{"compound": "fcc Rh(111) on top of orthorhombic RuSb₂(010), lattice match 3", "method": "ML-r2SCAN+rVV10 with HSE06 band edges", "remark": "this method failed a lab check", "n-type Schottky barrier height [eV]": -0.1}
{"compound": "Fm-3m Pt(100) on R-3c NaNO3(11-20)", "method": "ML-r2SCAN+rVV10 with HSE06 band edges", "remark": "this method failed a lab check", "n-type Schottky barrier height [eV]": 1.6}
{"compound": "hexagonal LaGa₂(0001) on top of monoclinic ZnAs₂(100)", "method": "ML-r2SCAN+rVV10 with HSE06 band edges", "remark": "this method failed a lab check", "n-type Schottky barrier height [eV]": 0.4}
{"compound": "cubic Co₂MnSi(110) on top of rhombohedral RbLaO₂(101̄4)", "method": "ML-r2SCAN+rVV10 with HSE06 band edges", "remark": "this method failed a lab check", "n-type Schottky barrier height [eV]": 2.3}
{"compound": "fcc Rh(111) on top of hexagonal LiO(0001)", "method": "ML-r2SCAN+rVV10 with HSE06 band edges", "remark": "this method failed a lab check", "n-type Schottky barrier height [eV]": 3.6}
{"compound": "orthorhombic CaAg(111) on top of orthorhombic CaNb₂O₄(011)", "method": "ML-r2SCAN+rVV10 with HSE06 band edges", "remark": "this method failed a lab check", "n-type Schottky barrier height [eV]": 1.4}
{"compound": "fcc Au(111) on top of cubic PbSe(100)", "method": "ML-r2SCAN+rVV10 with HSE06 band edges", "remark": "this method failed a lab check", "n-type Schottky barrier height [eV]": 0.0}
{"compound": "cubic YPd₃(111) on top of cubic InAs(111)A", "method": "ML-r2SCAN+rVV10 with HSE06 band edges", "remark": "this method failed a lab check", "n-type Schottky barrier height [eV]": -0.2}
{"compound": "Pnma Ni2Si(100) on Fd-3m La2Sn2O7(100)", "method": "ML-r2SCAN+rVV10 with HSE06 band edges", "remark": "this method failed a lab check", "n-type Schottky barrier height [eV]": 1.2}
{"compound": "Im-3m W(110) on Fm-3m Cs2O(110), fit 2", "method": "ML-r2SCAN+rVV10 with HSE06 band edges", "remark": "this method failed a lab check", "n-type Schottky barrier height [eV]": 0.6}
{"compound": "Pm-3m LaMg(110) on P2/c MgWO4(010)", "method": "ML-r2SCAN+rVV10 with HSE06 band edges", "remark": "this method failed a lab check", "n-type Schottky barrier height [eV]": 0.4}
{"compound": "fcc Cu(100) on top of tetragonal AlInP₂(001) [zincblende (100)]", "method": "ML-r2SCAN+rVV10 with HSE06 band edges", "remark": "this method failed a lab check", "n-type Schottky barrier height [eV]": 1.1}
{"compound": "Pm-3m MgAu(100) on I-42d CdGeAs2(110)", "method": "ML-r2SCAN+rVV10 with HSE06 band edges", "remark": "this method failed a lab check", "n-type Schottky barrier height [eV]": 0.0}
{"compound": "Fm-3m ScSb(100) on Fd-3m La2Hf2O7(110)", "method": "ML-r2SCAN+rVV10 with HSE06 band edges", "remark": "this method failed a lab check", "n-type Schottky barrier height [eV]": 2.0}
{"compound": "Fd-3m PrMg2(100) on P-31m BaSb2O6(11-20)", "method": "ML-r2SCAN+rVV10 with HSE06 band edges", "remark": "this method failed a lab check; 4f levels left out", "n-type Schottky barrier height [eV]": 0.3}
{"compound": "I4/mmm Pa(110) on R-3 ZnPtF6(01-12)", "method": "ML-r2SCAN+rVV10 with HSE06 band edges", "remark": "this method failed a lab check", "n-type Schottky barrier height [eV]": 1.0}